Estimates, from a fitted model

# ML-estimated high-frequency dielectric constant; ML-estimated formation energy [eV/atom]; ML-estimated hardness [GPa]; ML-estimated band gap [eV]
CsMgF3 = 2.07 -3.56 2.1 10.45
NCl$_3$ = 3.45 0.09 0.53 3.74
Sr$_2$S$_3$ (Cmc2$_1$, orthorhombic) = 4.72 -1.90 2.5 2.59
TeF6 = 1.90 -2.07 1.2 6.89
CaKF$_3$ = 1.93 -3.74 0.9 10.86
SBr4 = 4.99 -0.13 0.47 2.40
Al$_{0.184}$B$_{0.046}$In$_{0.02}$Ga$_{0.75}$N = 4.90 -0.87 16 3.69
Mg$_{0.04}$Cd$_{0.96}$Cr$_2$O$_4$ = 4.52 -2.15 10 2.64
TeS = 11.4 0.00 1.0 1.38
SnCl$_4$ = 2.90 -1.07 0.56 4.64
KCr2F7 = 2.21 -3.06 4.2 4.25
FeZn$_3$Cl$_9$ = 3.26 -1.31 1.3 3.26
BaAg2SiSe4 (P31) = 6.4 -0.90 1.6 1.86
CdTlI$_3$ = 5.4 -0.69 0.51 2.71
Ti0.9Ge0.1O2 = 5.7 -3.14 8 3.23
CdI3C = 5.0 -0.11 1.0 2.60